Estimated by a model fitted to DFT

Task: estimate the ML-estimated r²SCAN+rVV10 result for MnPt (001)/Ca (111).
Answer: work of separation 2.8 J/m²